Neural-network predictions for materials that may not exist

compound  space group  theory  predicted energy band gap [eV]
PbHfBr6  C2/c  ML-HSE06  3.92